Calculated results with some random noise added

SiC (F-43m), Te substituting Si and migrating via a Si vacancy in charge state +1, 3C, unpaired electrons: 1; approximate HSE06; kinetic barrier to long-range diffusion (in all three dimensions) 5.56 eV
cuprite Cu2O, mobile interstitial W carrying total charge +2; approximate r2SCAN (remark: At the lowest form or the saddle a carrier is only weakly bound, and spreads over much of the supercell; The lowest form's or the saddle's largest moves, in the smaller cell and then in HSE06, add up to over 0.8 Å, so HSE06's value is less sure); migration barrier (in all three dimensions) 0.95 eV
quartz-type GeO2, +1 state of vacancy-mediated Cl_O (V_O partner); approximate HSE06; activation energy for migration (along [0 0 1]) 3.51 eV
bixbyite Sc2O3, +1 state of O-site N with an adjacent O vacancy; approximate r2SCAN; hopping barrier for long-range diffusion (in all three dimensions) 1.56 eV
Si2N2O (Cmc21), N-site As with an adjacent N vacancy, q = +1, orthorhombic; approximate r2SCAN (remark: The program warned of excitonic_instability at the lowest form or on the highest hop, so an electronic state may not be the lowest; At the highest saddle the closed shell isn't the lowest electronic state); migration enthalpy (along [0 0 1]) 4.47 eV
BN (F-43m), migration of interstitial titanium, zinc-blende, charge +2; approximate r2SCAN; rate-limiting migration barrier (in all three dimensions) 1.3 eV
YOF (R-3m), interstitial Ta diffusion, rhombohedral, charge +5; approximate r2SCAN (remark: In r2SCAN a form with the displaced host atom further from the guest, or the host further rearranged, lies up to 0.3 eV below the lowest compact form; In r2SCAN the search met a form with two or more host atoms on other elements' sites, 3.6 eV under the path's top; The r2SCAN search in 96 sites also met a path whose top is at only about 2.0 eV); rate-limiting migration barrier (within the (0 0 1) plane) 3.83 eV
bixbyite In2O3, diffusing Mo interstitials, q = +3, unpaired electrons: 3; approximate r2SCAN (remark: At the lowest form or the saddle a carrier is only weakly bound, and spreads over much of the supercell); migration enthalpy (in all three dimensions) 2.57 eV